Machine-learning estimates, not calculations

* 4H-SiC, Si antisite on the C site adjacent to Y incorporated on the C sublattice: ML-predicted hybrid DFT (HSE06) (remark: shallow levels aren't counted) transition level above valence band (+1/0) 1.63 eV
* theta-Al2O3, P incorporated on the O sublattice adjacent to a Fe interstitial defect: ML-hybrid DFT (HSE06) binding energy (positive if they attract) (P_O(-1) + Fe_i(+1) → P_O–Fe_i(0)) 1.24 eV
* HfO2 (space group Pca21), Cd on Hf's site next to Mg on Hf's site: surrogate hybrid DFT (HSE06) (remark: shallow levels aren't counted) transition level above valence band (-2/-4) 1.86 eV
* GaAs, P incorporated on the As sublattice adjacent to Sn incorporated on the Ga sublattice: ML-estimated hybrid DFT (HSE06) binding energy (positive if they attract) (between neutral defects) 0.01 eV
* wurtzite AlN (space group P63mc), Br on N's site next to Si on Al's site: ML-estimated hybrid DFT (HSE06) (remark: shallow levels aren't counted) transition level above valence band (0/-1) 5.19 eV
* monoclinic ZrO2, Nb incorporated on the Zr sublattice adjacent to a Co interstitial defect: estimated hybrid DFT (HSE06) (remark: shallow levels aren't counted) transition level above valence band (+3/+2) 2.41 eV
* rhombohedral LaAlO3 (space group R-3c), Lu on La's site next to Mg on Al's site: ML-estimated hybrid DFT (HSE06) binding energy (positive if they attract) (between neutral defects) 0.2 eV
* GaN, Y incorporated on the Ga sublattice adjacent to a Cl interstitial defect: estimated hybrid DFT (HSE06) (remark: shallow levels aren't counted) transition level above valence band (0/-1) 2.46 eV